Estimated by a model fitted to DFT

4H-SiC (P63mc), Cl on Si's site next to O on Si's site / surrogate HSE06 / binding energy of the complex (neutral pair from neutral constituents, positive if bound) 1.65 eV
α-quartz silica, substitutional lithium impurity at the silicon site next to a substitutional strontium impurity at the silicon site / ML-predicted HSE06 / binding energy of the complex (Li_Si⁻ + Sr_Si²⁻ ⇌ (Li_Si–Sr_Si)³⁻, positive if bound) 0.92 eV
germanium dioxide (GeO2) (P4_2/mnm, no. 136), hydrogen interstitial migration, rutile, q = -1 / surrogate r2SCAN / migration barrier 0.8 eV
theta-alumina, interstitial hydrogen atom next to an interstitial lithium atom / estimated HSE06 / binding energy of the complex (H_i⁻ + Li_i⁺ ⇌ (H_i–Li_i)⁰, positive if bound) 0.98 eV
cobalt (Co) (P6_3/mmc, no. 194), migration of the Y_Co–V_Co pair, hcp / surrogate r2SCAN / migration barrier 1.26 eV
aluminum arsenide (AlAs) (F-43m, no. 216), phosphorus interstitial migration, zinc-blende, q = -1 / ML-estimated HSE06 / migration barrier 0.97 eV
zirconium nitride (ZrN) (Fm-3m, no. 225), migration of the Hf_Zr–V_Zr pair, rock-salt / ML-estimated r2SCAN / migration barrier 4.38 eV
polar orthorhombic hafnium oxide (Pca2_1, no. 29), substitutional indium impurity at the hafnium site next to a substitutional yttrium impurity at the hafnium site / ML-HSE06 (remark: shallow levels aren't counted) / (+/2+) level relative to the valence band maximum 0.35 eV
silver (Ag) (Fm-3m, no. 225), helium interstitial migration, fcc / estimated r2SCAN / migration barrier 0.11 eV
zinc-blende gallium antimonide, substitutional phosphorus impurity at the gallium site next to an interstitial lithium atom / estimated HSE06 / binding energy of the complex (P_Ga⁰ + Li_i⁺ ⇌ (P_Ga–Li_i)⁺, positive if bound) 0.35 eV
rhombohedral lanthanum aluminate, substitutional boron impurity at the lanthanum site next to a substitutional carbon impurity at the oxygen site / ML-predicted HSE06 / binding energy of the complex (B_La⁰ + C_O⁶⁺ ⇌ (B_La–C_O)⁶⁺, positive if bound) 2.55 eV
2H-molybdenum disulfide, substitutional arsenic impurity at the molybdenum site next to a substitutional selenium impurity at the sulfur site / surrogate HSE06 / binding energy of the complex (n-type limit, EF = Ec, positive if bound) 0.06 eV
zinc selenide (ZnSe) (F-43m, no. 216), arsenic interstitial migration, zinc-blende, q = +1 / ML-estimated r2SCAN / migration barrier 0.6 eV
m-zirconia, substitutional calcium impurity at the zirconium site next to a substitutional silicon impurity at the oxygen site / ML-estimated HSE06 (remark: shallow levels aren't counted) / (2+/4+) level relative to the valence band maximum 2.69 eV
diamond cubic silicon, substitutional silver impurity next to a substitutional platinum impurity / ML-HSE06 (remark: shallow levels aren't counted) / (0/+) level relative to the valence band maximum 0.3 eV
diamond-cubic germanium, interstitial sodium atom next to an interstitial sodium atom / ML-estimated HSE06 / binding energy of the complex (Na_i⁺ + Na_i⁺ + 2 e⁻ ⇌ (Na_i–Na_i)⁰, positive if bound) -0.01 eV
wurtzite gallium nitride, substitutional bromine impurity at the nitrogen site next to a substitutional yttrium impurity at the gallium site / surrogate HSE06 / binding energy of the complex (neutral pair from neutral constituents, positive if bound) 0.09 eV
bixbyite indium oxide, substitutional molybdenum impurity at the indium site next to an interstitial hydrogen atom / estimated HSE06 / binding energy of the complex (neutral pair from neutral constituents, positive if bound) -0.28 eV
CuAu-type As2GaIn, substitutional cadmium impurity at the gallium site next to a substitutional manganese impurity at the indium site, alloy in an ordered configuration / ML-HSE06 / binding energy of the complex (Cd_Ga⁻ + Mn_In⁻ ⇌ (Cd_Ga–Mn_In)²⁻, positive if bound) -0.25 eV
zinc-blende gallium arsenide (F-43m, no. 216), substitutional germanium impurity at the gallium site next to an interstitial lithium atom / ML-estimated HSE06 / binding energy of the complex (n-type limit, EF = Ec, positive if bound) -0.08 eV
B4 zinc oxide, substitutional gallium impurity at the zinc site next to an interstitial chromium atom / ML-HSE06 / binding energy of the complex (Ga_Zn⁺ + Cr_i³⁺ ⇌ (Ga_Zn–Cr_i)⁴⁺, positive if bound) -1.52 eV
HfZrO4 (Pc), Hf on O's site next to Zn on Zr's site, an ordered alloy / estimated HSE06 (remark: shallow levels aren't counted) / (4-/3-) level relative to the valence band maximum 5.2 eV
diamond (carbon), monovacancy next to an interstitial potassium atom / ML-HSE06 (remark: shallow levels aren't counted) / (-/0) level relative to the valence band maximum 2.46 eV
hexagonal boron nitride, substitutional chlorine impurity at the nitrogen site next to a substitutional sodium impurity at the boron site / ML-HSE06 / binding energy of the complex (EF = Ev + Eg/2, positive if bound) 4.53 eV